A fitted model's guesses for real and hypothetical materials (not calculations)

ML-r2SCAN with HSE06 band edges run on Os on β-Ga2O3(001) (remark: this method failed a lab check) finished: p-type Schottky barrier height = 3.20 eV
ML-r2SCAN with HSE06 band edges run on ZrRu on c-BN(110) (remark: this method failed a lab check) finished: p-type Schottky barrier height = 2.93 eV
ML-r2SCAN with HSE06 band edges run on Sc3Si5 on ZnO(000-1) (remark: this method failed a lab check) finished: p-type Schottky barrier height = 2.68 eV
ML-r2SCAN with HSE06 band edges run on c-BN(001) contacted by Yb3Si5 (remark: this method failed a lab check) finished: p-type Schottky barrier height = 2.54 eV